Every entry in this file is a machine-learned estimate of what the listed functional would return, not a calculated or measured result. Some random noise has been added.

Question: For a pair of adjacent defects in Ga2O3 (C2/m) comprising a single O interstitial and the Pt interstitial, what is the association energy (energy released on pairing, with all species neutral) in ML-estimated HSE06? Answer: 3.0 eV.
Our ML-estimated HSE06 estimate of the binding energy (separated minus paired, all defects neutral) for interstitial Ru with one Co atom in an interstitial position as its nearest neighbour in GaSb is 1.5 eV.
The ML-estimated HSE06 number for the pair binding energy (neutral charge states, negative if unbound) of the Cd-on-Ga substitution and the Mg-on-Ga substitution in adjacent positions in the GaP (F-43m) lattice is 0.9 eV.
The ML-estimated HSE06 value of the neutral binding energy (referenced to the two isolated neutral defects, positive if pairing is favoured) for vanadium at an interstitial site as a nearest neighbour of the O-on-As substitution in zinc-blende GaAs is 1.9 eV.
For a system consisting of Cr(110) bonded to rock salt-type ZrN(110) with 7.9e14 B atoms per square centimetre in between (remark: not checked against measurements), the ML-estimated r2SCAN relaxed work of separation is 4.2 J/m2.
The ML-estimated r2SCAN+rVV10 value of the relaxed work of separation for fluorite-type SrF2(111) covered first with 9.9 Cl atoms per square nanometre and then with Au(111) (remark: this method failed a lab check: a work of adhesion's change between two substrates) is 0.4 J/m2.
Modelling an extra Ti atom between lattice sites sitting between the Y film and the Si(110) surface (remark: an idealized interface) with ML-estimated r2SCAN, one finds that the interface segregation energy (lowest-energy interface site minus semiconductor bulk site) is -2.5 eV.
We report the ML-estimated r2SCAN work of separation (relaxed separated slabs minus the joined interface, per unit area, with the impurity on its preferred side) for Au(111) on BeO(11-20) (wurtzite structure) with 3.9e14 atoms/cm² of F trapped beneath the film (remark: not checked against measurements) as 0.6 J/m2.
We consider the La_Mo substitutional defect immediately neighbouring the Ag_i defect in bulk 2H-MoS2, for which the ML-estimated HSE06 neutral-state binding energy is 1.4 eV.
Within the ML-estimated HSE06 approximation, the pair binding energy for the Ba_Hf substitutional defect paired with Ru at a site normally held by Hf at nearest-neighbour distance in HfO2 (P21/c) (remark: all defects neutral) takes the value 1.1 eV.
